Output of a DFT surrogate for real and hypothetical materials (not simulated directly):

Sr2TeAsHO4 (space group C2/m, #12) by ML-r²SCAN → electron effective mass 1.0 electron masses
BeSi4Te (space group P3m1, #156) by ML-r²SCAN+rVV10, without spin-orbit coupling, over all directions → electron effective mass 0.4 electron masses
La2UIn2Cu4O11 (space group Ama2) by ML-r²SCAN → electron effective mass 15 electron masses
ZnGa12O18 (space group P6_3/mmc, #194) by ML-r²SCAN → electron effective mass 0.3 electron masses